Calculated results with some random noise added

At the approximate HSE06 level, Mn on Ga's site next to interstitial Li in wurtzite GaN shows a binding energy (positive if they attract) (between neutral defects) of 2.25 eV.
According to approximate HSE06, the C_O-Zr_Ga complex in β-Ga2O3 (C2/m) (remark: C_O–Zr_Ga(+4) has rearranged away from the named sites; C_O–Zr_Ga(+4) may not be converged) has a binding energy (positive if they attract) (C_O(+3) + Zr_Ga(+1) → C_O–Zr_Ga(+4)) of -1.12 eV.
At the approximate HSE06 level, the first-neighbour pair formed by the F_i defect and a single N atom replacing O in monoclinic HfO2 (remark: N_O–F_i(+2) can rearrange into a lower defect; the host may rearrange around N_O–F_i(+2); N_O–F_i(0) can rearrange into a lower defect; N_O–F_i can rearrange into a lower defect) shows a transition level above valence band (+2/0) of 1.42 eV.
According to approximate HSE06, a complex of a Ga_Al substitution and a hydrogen interstitial in alpha-Al2O3 (remark: Ga_Al–H_i(-3) has rearranged away from the named sites; some electrons of Ga_Al–H_i(-3) may be the host's own; some electrons of Ga_Al(-2) may be the host's own) has an energy released by the reaction Ga_Al(-2) + H_i(-1) → Ga_Al–H_i(-3) of -0.23 eV.